The following values are all machine-learning estimates of the named functional's results, rather than calculations or measurements. Some random noise has been added.

Surrogate HSE E$_{bind}$ for neutral pair from neutral constituents (> 0 is attractive) for the (S$_\text{Si}$ + Be$_\text{Si}$) complex in zinc-blende Si$_{0.5}$Ge$_{0.5}$ (an ordered alloy): 1.82 eV.
The surrogate HSE value of the binding energy (isolated defects minus complex) for neutral defects for Ga on Ge's site next to interstitial Fe in zinc-blende SiGe (F-43m, an ordered alloy) is about 1.23 eV.
Based on surrogate HSE, the binding energy (positive if they attract) (between neutral defects) for the S interstitial neighboring the Ta interstitial in zinc-blende Si₀.₅Ge₀.₅ (an ordered alloy) is estimated at 0.9 eV.
Question: For a cluster of two As substituted next to a vacancy in diamond cubic Si (Fd-3m) with one Fe atom in an interstitial position attached, what is the sequential binding energy (energy with which the preformed neutral cluster holds one further neutral interstitial) in surrogate HSE? Answer: 3.0 eV.
The table lists the surrogate HSE total association energy (energy released when the vacancy and all dopants come together, all species neutral) for a vacancy whose nearest neighbours include three Sn and one N in Ge (germanium) as about 3.25 eV.
In surrogate HSE, the pairing energy for neutral defects (positive if bound) associated with a Zn–Zr defect pair (Zn_{Si}–Zrᵢ) in zinc-blende Si₀.₅Ge₀.₅ (F4̄3m, No. 216, an ordered alloy) is about 2.1 eV.
We consider Zn on Ge's site next to interstitial B in diamond-cubic Ge (Fd-3m), for which the surrogate HSE E$_{bind}$ for neutral pair from neutral constituents (positive if bound) is about 1.9 eV.
When Ru on Ge's site next to interstitial Zr in diamond-cubic Ge (Fd-3m) is treated with surrogate HSE, the binding energy (neutral defects, positive = bound) is 1.5 eV.
Note that the surrogate HSE binding energy (positive if they attract) (between neutral defects) for a substitutional Cu impurity at the Si site neighboring a substitutional Co impurity at the Si site in zinc-blende SiGe (an ordered alloy) is 0.6 eV.
Surrogate HSE predicts the binding energy of the complex (neutral pair from neutral constituents, energy cost of separating the pair) for the Sb_Si–Ti_i complex in diamond cubic Si to be 0.08 eV.
For Pd on the Ge site adjacent to Co on the Si site (Pd<sub>Ge</sub>–Co<sub>Si</sub>) in zinc blende Si<sub>0.5</sub>Ge<sub>0.5</sub> (ordered alloy), the binding energy (positive if bound) for neutral defects at the surrogate HSE level of theory is -0.2 eV.
With the surrogate HSE functional, the capture energy (drop in energy on adding one neutral interstitial to the neutral cluster) for a vacancy with four Ga on neighbouring lattice sites in diamond-cubic Ge with an extra Ni atom between lattice sites attached works out to 2.21 eV.
